## K (110) in contact with rhombohedral trifluoride-structured AlF3 (11−20)
ML-r2SCAN+rVV10 results
remark: this method failed a lab check
work of separation: 0.52 J/m²

## Al(001) on Pd2Si(10−11) (Fe2P structure)
ML-r2SCAN+rVV10 results
remark: this method failed a lab check
work of separation: 2.57 J/m²

## Cu (111) in contact with CrB-structured YSi (111)
ML-r2SCAN+rVV10 results
remark: this method failed a lab check
work of separation: 2.54 J/m²

## Au (001) in contact with Pd-terminated delafossite-structured PdCoO2 (0001)
ML-r2SCAN+rVV10 results
remark: this method failed a lab check
work of separation: 3.46 J/m²

## TiN (001) in contact with MnP-structured IrSi (011)
ML-r2SCAN+rVV10 results
remark: this method failed a lab check
work of separation: 1.96 J/m²

## CoAl (110) in contact with CrB-structured YSi (010)
ML-r2SCAN+rVV10 results
remark: this method failed a lab check
work of separation: 2.43 J/m²

## Bi (0001) in contact with B-type pentoxide-structured Ta2O5 (111)
ML-r2SCAN+rVV10 results
remark: this method failed a lab check
work of separation: 0.31 J/m²

## CuZn (110) in contact with La-terminated X1 oxyorthosilicate-structured La2SiO5 (010)
ML-r2SCAN+rVV10 results
remark: this method failed a lab check
work of separation: 0.82 J/m²

## Sn (100) in contact with matlockite-structured BiOCl (001)
ML-r2SCAN+rVV10 results
remark: this method failed a lab check
work of separation: 0.30 J/m²

## Pd (001) in contact with TaN-terminated TaN (11−21) (ε-TaN type)
ML-r2SCAN+rVV10 results
remark: this method failed a lab check
work of separation: 3.64 J/m²

## Pb (111) in contact with molybdenum disilicide-structured WSi2 (110)
ML-r2SCAN+rVV10 results
remark: this method failed a lab check
work of separation: 1.51 J/m²

## Fe(110) on CuAlO2(01−12) (delafossite structure)
ML-r2SCAN+rVV10 results
remark: this method failed a lab check
work of separation: 1.80 J/m²

## CuPd (110) in contact with Ru-terminated caesium chloride-structured RuSi (111)
ML-r2SCAN+rVV10 results
remark: this method failed a lab check
work of separation: 3.47 J/m²

## Cu3Au (111) in contact with C40-structured TaSi2 (0001)
ML-r2SCAN+rVV10 results
remark: this method failed a lab check
work of separation: 3.29 J/m²

## Na (110) in contact with Ga2O3 (010) (β-gallia type)
ML-r2SCAN+rVV10 results
remark: this method failed a lab check
work of separation: 1.56 J/m²

## Ba (110) in contact with Sr-terminated cubic perovskite-structured SrVO3 (001)
ML-r2SCAN+rVV10 results
remark: this method failed a lab check
work of separation: 1.08 J/m²

## Ir (001) in contact with Mo-terminated A15-structured Mo3Si (110)
ML-r2SCAN+rVV10 results
remark: this method failed a lab check
work of separation: 5.74 J/m²

## CuAu (101) in contact with rock salt-structured ZrC (110)
ML-r2SCAN+rVV10 results
remark: this method failed a lab check
work of separation: 3.08 J/m²

## Cu (001) in contact with fluorite-structured CaF2 (110)
ML-r2SCAN+rVV10 results
remark: this method failed a lab check
work of separation: 0.53 J/m²

## Ag (001) in contact with Mo-terminated tungsten carbide-structured MoC (0001)
ML-r2SCAN+rVV10 results
remark: this method failed a lab check
work of separation: 2.91 J/m²

## Pt (111) in contact with N-terminated δ-MoN-structured MoN (11−20)
ML-r2SCAN+rVV10 results
remark: this method failed a lab check
work of separation: 1.96 J/m²

## Pt (111) in contact with BaO-terminated cubic perovskite-structured BaTiO3 (001)
ML-r2SCAN+rVV10 results
remark: this method failed a lab check
work of separation: 0.86 J/m²

## RuAl (110) in contact with Al-terminated 312 MAX-structured Ti3AlC2 (0001)
ML-r2SCAN+rVV10 results
remark: this method failed a lab check
work of separation: 3.97 J/m²

## Na (110) in contact with In2O3 (11−20) (corundum type)
ML-r2SCAN+rVV10 results
remark: this method failed a lab check
work of separation: 1.55 J/m²